Estimated by a model fitted to DFT

Crystal  Symmetry  System  Theory  Remark  Result
monoclinic HfO2  -  one Cr atom in an interstitial position and Be at an interstitial site on neighbouring sites  ML-predicted HSE06  shallow levels aren't counted  position of the +2/0 level above the VBM 4.2 eV
diamond cubic Si  Fd-3m  nearest-neighbor pair of substitutional palladium on the silicon sublattice and a P_Si substitution  estimated HSE06  -  binding energy (positive if they attract) (Fermi level at the valence band's top) 0.14 eV
alpha-Al2O3  R-3c  interstitial Cl next to interstitial vanadium (V, which isn't a vacancy)  ML-estimated HSE  -  binding energy (positive if they attract) (Cl_i(0) + vanadium_i(+2) → Cl_i–vanadium_i(+2)) 0.92 eV
3C-SiC  -  nearest-neighbor pair of a vacancy on the silicon site and zinc at a silicon site  ML-estimated HSE06  -  fixed-charge binding energy (q = -1) 0.49 eV